Neural-network predictions for possibly hypothetical materials.

1. barium indium arsenide BaIn2As2 [P2/m], one indium and one barium atom with their lattice sites swapped, charge: 0: ML-r²SCAN formation energy of a pair of neighbouring anti-site defects 1.61 eV
2. Ag2HgSiTe3S [Cm]: ML-r²SCAN+rVV10 predicted bandgap 0.44 eV
3. V3Be on amorphous ZrO2: ML-r²SCAN (remark: a learned potential made the glass) work per unit area to separate the interface without relaxation 3.73 J m-2
4. AuBTeSe [Cc], (021) surface: ML-r²SCAN+rVV10 ionization potential (IP) 5.22 eV